At the ML-DFT (r2SCAN) level, Sc5Sb2As2 (P-1, No. 2) shows an intrinsic resistivity at 300 K of 89 uOhm cm.